Estimates, from a fitted model

# ML-estimated highest optical phonon frequency [meV]; ML-estimated hardness H [GPa]; ML-estimated energy of formation [eV/atom]; ML-estimated θ_D [K]; ML-estimated volume per atom [Å³]
C3Ga4 | 92.5 9.2 0.16 522 12.69
F6Na2Re | 79.3 1.96 -2.65 287 13.46
Na4Sr3Si2N6 | 108 5.6 -0.91 441 14.64
LuCdO3 | 75.9 7.1 -2.61 336 13.64
Rb6V3FeO3F18 | 116 1.82 -2.90 230 16.46
Sn0.22Ca0.78S | 32.7 2.79 -1.96 356 23.5
O13Ta2TiTm4 | 105 9.4 -3.61 428 12.09
SrHf2ZnF12 | 79.9 3.27 -3.81 283 14.19
RbAg(CN)2 | 274 1.26 0.04 147 24.9
La6SeO12 | 87.2 6.5 -3.28 383 15.74
Ca2MgMoO6 | 99.6 8.7 -2.89 565 11.52
NbAgP2Se6 | 61.4 1.99 -0.39 180 23.8
SrTiFeNO6 | 133 5.0 -2.25 435 11.98
Li1.4Tl0.6Mn3CoO8 | 82.1 8.0 -1.85 454 10.23
Hg3Ge2Te6 | 28.5 0.95 -0.14 135 30.4
PrZrHgAs3 | 30.7 3.66 -0.94 233 23.2
Lu0.75Yb0.25VO4 | 116 8.1 -3.15 411 12.95
Fe2GeS4 | 52.2 2.88 -0.52 335 18.74
Sr2MgSe6W | 39.1 2.62 -1.30 202 25.9
Na3CdH5 | 146 1.43 -0.17 357 13.75
EuCu0.7Ag1.05P2 | 41.9 3.54 -0.68 252 19.14
SrNi3B2H6S10 | 256 3.02 -0.63 322 15.44
Sn2Br | 18.1 0.89 -0.43 162 31.1
La2Mn0.96Fe0.04NiPb0.1O6 | 81.8 8.5 -2.78 399 11.73